These calculated values have been blurred a little, so none is exact.

Next is C in a void of the film (site 2, with 1 Ti as neighbours) at a contact of amorphous Ti0.50Si0.50 on Si, sample 4, where approximate r2SCAN (VASP, relaxed, k points: 4) puts the shift of the electron barrier at 0.2 eV.
For a system consisting of a-Ti0.50Si0.50/Si (contact sample 14, dopant: As_Si, plane 4, site 4, NN: 4 Si), the approximate HSE06 (VASP, unrelaxed, k points: 2) shift of the electron barrier is -0.59 eV.
The shift of the electron barrier obtained with approximate r2SCAN (VASP, relaxed) for In for Si in plane 1 (site 2, with 5 Ti and 2 Si as neighbours) at a contact of amorphous Ti0.50Si0.50 on Si, sample 9 is 0.05 eV.
The approximate r2SCAN (VASP, relaxed) prediction for the shift of the electron barrier of sample 4 of Si0.5Ge0.5 contacted by amorphous Ni0.50(Si,Ge)0.50 with the Si atom at site 1 of plane 2 (adjacent to 3 Ge and 1 Si) replaced by P is -0.14 eV.
Going by approximate r2SCAN (VASP, relaxed), the shift of the electron barrier for sample 3 of the Si0.5Ge0.5/amorphous Ti0.33(Si,Ge)0.67 junction with Si replaced by Ga at site 2 of plane 1 (neighbour shell of 1 Ti, 3 Ge and 1 Si) should be 0.3 eV.
In the case of the Ga-for-Si substitution in layer 2 of a-Ti0.50Si0.50/Si interface sample 9 (site 4, NN: 2 Ti + 4 Si), the shift of the electron barrier from approximate r2SCAN (VASP, relaxed, cutoff ev: 450, datasets: semicore) is about 0.08 eV.
The table lists the approximate r2SCAN (VASP, unrelaxed, k points: 4) shift of the electron barrier for As for Ge in the film (site 5, with 5 Ti, 1 Ge and 1 Si as neighbours) at a contact of amorphous Ti0.33(Si,Ge)0.67 on Si0.5Ge0.5, sample 2 as -0.1 eV.
Checked the approximate HSE06 with spin–orbit coupling shift of the electron barrier for the Ga-for-Ge substitution at plane 5, site 3 (3 Ge + 1 Si coordination) in a-Ti0.50(Si,Ge)0.50-on-Si0.5Ge0.5 contact sample 9 and got about 1.04 eV.
With approximate HSE06 with spin–orbit coupling, the shift of the electron barrier for a-Pt0.50Si0.50/Si (contact sample 1, dopant: Se_Si, plane 2, site 1, NN: 4 Si) is -1.0 eV.
Approximate r2SCAN (VASP, relaxed) shift of the electron barrier for a-Ti0.50Si0.50/Si (contact sample 1, dopant: In_Si, plane 3, site 2, NN: 4 Si): 0.26 eV.
Approximate r2SCAN (VASP, unrelaxed, k points: 2) predicts the shift of the electron barrier for As for Ge in the film (site 7, with 8 Ti and 1 Si as neighbours) at a contact of amorphous Ti0.62(Si,Ge)0.38 on Si0.5Ge0.5, sample 1 to be 0.0 eV.
[approximate HSE06 with spin–orbit coupling] The shift of the electron barrier for the Ga-doped Si0.5Ge0.5/a-Ti0.50(Si,Ge)0.50 junction (wide sample 9, dopant on Si site 2 in plane 1, next to 1 Ti + 1 Ge + 3 Si) is -0.06 eV.
Within approximate r2SCAN (Ansatz, unrelaxed), the shift of the electron barrier for sample 11 of Si0.5Ge0.5 contacted by amorphous Ti0.50(Si,Ge)0.50 with the Si atom at site 1 of plane 2 (adjacent to 3 Ge and 1 Si) replaced by S comes to -0.8 eV.
